Compound	Symmetry	System	Method	Remark	Result
Ce3RbGeS7	P63	-	ML-r²SCAN	-	electron mass (along c) 13.8 m_e
C4 Li3 Mg3 Si1	Cc	-	ML-r²SCAN	-	electron density of states mass 1.34 m_e
ordered AgTe0.5S1.5	P3m1	vacant S site, in the growth that favours it most	ML-r2SCAN+rVV10 with HSE06 band edges	further charges may be stable	formation energy with Fermi level at valence band top (charge -1) 2.08 eV
K2LiVS4	Fddd	-	ML-r2SCAN+rVV10	-	mean phonon frequency 217 cm-1